Task: estimate the ML-HSE06 result for Ge_S in K₄SiHg₂GeS₈ in C2/c (remark: further charges may be stable).
Answer: E(0/-1) - E_VBM 2.00 eV

Q: What does ML-r2SCAN+rVV10 with HSE06 band edges give for interstitial H in Cu3VTe4 in P-43m (remark: further charges may be stable)?
A: The E(0/-1) - E_VBM is 0.67 eV.